Output of a DFT surrogate.

[ML-r2SCAN+rVV10] Mg2TeO (P3m1), (11-20) surface: ionization energy = 4.9 eV
[an ML model of a learned potential] amorphous Al37Y35Si17Ti11 oxide: density = 3.8 g/cm³
[ML-r2SCAN+rVV10] Sb2Se2S (P6_3mc): hole mass = 0.4 m_e
[an ML model of the study of a defect (r2SCAN, against HSE06's band edges)] Na4TaNb3O12 (P21/c), W on Nb's site (remark: further charges may be stable): defect's formation energy in mid-gap, under the growth that favours it = -1.8 eV